Estimated by a model fitted to DFT

bixbyite In2O3, one Co atom in an interstitial position with the V_In defect as its nearest neighbour / ML-estimated HSE06 / binding energy (positive if they attract) (v_In(0) + Co_i(+2) → v_In–Co_i(+2)): 2.22 eV
α-Al2O3 (space group R-3c), complex of Si replacing an O atom and an Y atom occupying an Al site / surrogate HSE06 / binding energy of the complex formed via Si_O(+6) + Y_Al(0) → Si_O–Y_Al(+6): 0.92 eV
quartz-type GeO2, F on the O sublattice with the Zn-on-Ge substitution as its nearest neighbour / surrogate HSE06 / binding energy (positive if they attract) (Fermi level at mid-gap): 2.8 eV
zinc-blende GaSb, interstitial Cr next to interstitial F / ML-predicted HSE06 / neutral-state association energy: 1.02 eV
monoclinic HfO2 (space group P21/c), interstitial O atom adjacent to the Al-on-Hf substitution / ML-estimated HSE06 / binding energy (positive if they attract) (Al_Hf(0) + O_i(+2) → Al_Hf–O_i(+2)): 1.24 eV
β-Ga2O3, Mg_Ga-Re_Ga complex / ML-predicted HSE06 / charge-conserving binding energy for Mg_Ga(-1) + Re_Ga(+3) → Mg_Ga–Re_Ga(+2): 1.19 eV
4H-SiC, In on Si's site next to a vacancy of Si / ML-HSE06 / binding energy (positive if they attract) (between neutral defects): 0.83 eV
α-quartz SiO2, complex of B on the Si site and a missing Si atom / ML-predicted HSE06 / fixed-charge binding energy for B_Si(+1) + v_Si(0) → B_Si–v_Si(+1): 2.02 eV
diamond, Bi_C-Fe_i complex / surrogate HSE06 / binding energy for E_F pinned at the valence band's top: -1.15 eV
HfZrO4 (space group Pc), F interstitial paired with N at an interstitial site at nearest-neighbour distance, an ordered alloy / surrogate HSE06 / binding energy at E_F = the host's own trapped hole's level: -0.24 eV
germanium, Al on Ge's site next to Pd on Ge's site / ML-estimated HSE06 / equilibrium binding energy at the valence band's top: 0.6 eV
silicon, Be on Si's site next to S on Si's site / surrogate HSE06 / binding energy (positive if they attract) (Fermi level at mid-gap): 2.16 eV
monoclinic ZrO2 (space group P21/c), single N interstitial and the F interstitial on neighbouring sites / ML-predicted HSE06 / pair binding energy (F_i(0) + N_i(+3) → F_i–N_i(+3)): 0.91 eV
wurtzite ZnO (space group P63mc), interstitial Li next to interstitial Mn / ML-HSE06 / Fermi-level-dependent binding energy at the conduction band's bottom: 0.27 eV
cubic GaP, complex of an extra O atom between lattice sites and one Ni atom in an interstitial position at nearest-neighbour separation / surrogate HSE06 / binding energy (positive if they attract) (between neutral defects): 0.37 eV
cubic Y2O3, interstitial Ni next to interstitial O / ML-estimated HSE06 / binding energy (positive if they attract) (Fermi level at mid-gap): 0.87 eV
anatase TiO2 (space group I41/amd), Be on Ti's site next to Sc on Ti's site / estimated HSE06 / binding energy with pair and constituents neutral: 0.85 eV
orthorhombic Si2N2O, Re_Si-Sr_Si complex / ML-HSE06 / binding energy for E_F pinned at the conduction band's bottom: -1.31 eV
wurtzite AlN, B substituting for Al paired with C at an Al site / ML-predicted HSE06 / binding energy (positive if they attract) (between neutral defects): 0.78 eV
cubic BN, interstitial Li next to interstitial H / estimated HSE06 / binding energy (positive if they attract) (H_i(+1) + Li_i(+1) → H_i–Li_i(+2)): -0.01 eV
hexagonal La2O3 (space group P-3m1), 1NN complex of Ti on the La sublattice with the Al-on-La substitution / surrogate HSE06 / binding energy (positive if they attract) (between neutral defects): 0.15 eV
zinc-blende ZnSe, Ca on Zn's site next to a vacancy of Se / ML-estimated HSE06 / binding energy (positive if they attract) (Ca_Zn(0) + v_Se(+2) → Ca_Zn–v_Se(+2)): 0.37 eV
wurtzite GaN, Si on N's site next to interstitial Cu / ML-predicted HSE06 / complex binding energy for total charge +3: 0.05 eV
zinc-blende GaAs, Li at an interstitial site immediately neighbouring the Ba_Ga substitutional defect / ML-predicted HSE06 / equilibrium binding energy at the valence band's top: 0.11 eV
wurtzite BeO (space group P63mc), Hf atom occupying a Be site next to Ta substituting for Be / ML-predicted HSE06 / pair binding energy at total charge -3: 1.86 eV
beta-Si3N4 (space group P63/m), interstitial Mn next to interstitial vanadium (V, which isn't a vacancy) / ML-predicted DFT-HSE06 / binding energy (positive if they attract) (Mn_i(+1) + vanadium_i(+1) → Mn_i–vanadium_i(+2)): 0.53 eV
zinc-blende InP (space group F-43m), Be on In's site next to Li on In's site / estimated HSE06 / binding energy of the complex formed via Be_In(-1) + Li_In(-1) → Be_In–Li_In(-2): -0.09 eV